Estimates for ideal, clean interfaces

orthorhombic lead zirconate (001) with a tetragonal CoGa₃(001) overlayer / ML-r2SCAN+rVV10 (remark: this method failed a lab check: work of separation) / separation work 1.4 J/m2
Fm-3m Co(111) on R-3m BaTiF6(10-10) / ML-r2SCAN+rVV10 (remark: this method failed a lab check: work of separation) / separation work 0.3 J/m2
Cmcm Nb2B3(010) on I-42d CuGaSe2(101) / ML-r2SCAN+rVV10 (remark: this method failed a lab check: work of separation) / separation work 2.6 J/m2
orthorhombic Sr₃P₄(100) with a tetragonal dimolybdenum nitride (001) overlayer / ML-r2SCAN+rVV10 (remark: this method failed a lab check: work of separation) / separation work 2.6 J/m2
rhombohedral RbSmO₂(10-11) with an orthorhombic palladium monogermanide (111) overlayer / ML-r2SCAN+rVV10 (remark: this method failed a lab check: work of separation) / separation work 1 J/m2
Fd-3m Ge(110) on Pnma SrTa2O6(100) / ML-r2SCAN+rVV10 / separation work 1 J/m2
tetragonal K₂HgO₂(110) with a tetragonal iridium oxide (101) overlayer / ML-r2SCAN+rVV10 (remark: this method failed a lab check: work of separation) / separation work 1.4 J/m2
cubic copper tantalum selenide (110) with a cubic barium oxide (100) overlayer / ML-r2SCAN+rVV10 / separation work 0.8 J/m2
lanthanum(111) in contact with titanium monoboride (210) / ML-r2SCAN+rVV10 (remark: this method has passed no lab check, and failed one on pairs that react) / ideal work of separation (W_sep) 2.7 J/m2
trigonal discandium carbide (0001) with a cubic praseodymium hexaboride (111) overlayer / ML-r2SCAN+rVV10 / separation work 2.8 J/m2
P4/mbm Mo3B2(110) on R-3m RbTbSe2(10-14) / ML-r2SCAN+rVV10 (remark: this method failed a lab check: work of separation) / separation work 1.5 J/m2
rhombohedral aluminum carbide (0001) with a cubic ScPd₃(111) overlayer / ML-r2SCAN+rVV10 (remark: this method failed a lab check: work of separation) / separation work 1.9 J/m2